ML-r²SCAN gives non-crystalline Ti–Si–B (63 at.% Ti, 17 at.% Si and 20 at.% B) (remark: a learned potential made the glass; the modulus is about 15% above a fully relaxed glass's) a modulus of elasticity in tension of 162 GPa.